Estimates for ideal, clean interfaces

Formula, Functional, Remark, W_sep [J m-2]
film of TiAl (101) on Sr-terminated SrVO3 (001), surrogate r2SCAN+rVV10, "this method has passed no lab check, and failed one on pairs that react", 1.02
PdAs2 (111) (Pa-3)/YAg (111) (Pm-3m) junction, surrogate r2SCAN+rVV10, -, 3.56
Cu(001) on Mo-ended SrMoO3(001) (cubic perovskite structure), surrogate r2SCAN+rVV10, "this method has passed no lab check, and failed one on pairs that react", 1.7
Cu (110) (Fm-3m)/TaGe2 (10-11) (P6222) junction, surrogate r2SCAN+rVV10, -, 2.93
MoO2 (100) (P21/c)/Nb5Ge3 (101) (I4/mcm) junction, surrogate r2SCAN+rVV10, -, 2.78
SrTl (110) (Pm-3m)/BaTe2 (112) (I4/mcm) junction, surrogate r2SCAN+rVV10, this method failed a lab check: work of separation, 1.37
Cmcm BaPd(010) on Pmmn TaNi3(010), surrogate r2SCAN+rVV10, -, 2.42
YbIn (110) (Pm-3m)/ZrC (100) (Fm-3m) junction, surrogate r2SCAN+rVV10, -, 1.94
IrGe4 (0001) (P3121)/Na (111) (Im-3m) junction, surrogate r2SCAN+rVV10, -, 1.44
ScGe (111) (Cmcm)/IrO2 (110) (P42/mnm) junction, surrogate r2SCAN+rVV10, -, 3.43
Ti2AlN (0001) (P63/mmc)/CuBr (111)A (F-43m) junction, surrogate r2SCAN+rVV10, this method failed a lab check: work of separation, 2.46
Pm-3m NiAl(110) on Pnma Nb2C(100), surrogate r2SCAN+rVV10, -, 3.12